Compound & Functional & Remark & Result \\
\hline
gallium arsenide/In0.5Al0.3125Ga0.1875P heterojunction grown on GaAs(001) & ML-HSE06 + spin-orbit coupling & this method failed a lab check & VBM of GaAs relative to In0.5Al0.3125Ga0.1875P 0.7 eV \\
non-crystalline SiO2-P2O5-CaO-Y2O3 (13.5 mol% CaO, 7.3 mol% P2O5 and 5.1 mol% Y2O3, balance SiO2) & ML-r2SCAN with HSE06's shift & a learned potential made the glass; this method failed a lab check & estimated E_Tauc 6.9 eV \\